Surrogate-model predictions

We ran surrogate r²SCAN+rVV10 on P63/mmc Ru2B3(10-10) on Pm-3m Na3OCl(110) (remark: this method failed a lab check: work of separation) and found that its work of separation W$_{sep}$ is 0.89 J/m2. When a film of Er(0001) on MoSi$_{2}$(110) is calculated with surrogate r²SCAN+rVV10, the work of separation W$_{sep}$ is 3.62 J/m2. When a film of Al(111) on CaSnF$_{6}$(11$\bar{2}$0) is calculated with surrogate r²SCAN+rVV10 (remark: this method failed a lab check: work of separation), the work of separation W$_{sep}$ is 1.59 J/m2. We ran surrogate r²SCAN+rVV10 on a film of NbIr(100) on YIr$_{2}$(110) and found that its work of separation W$_{sep}$ is 4.73 J/m2.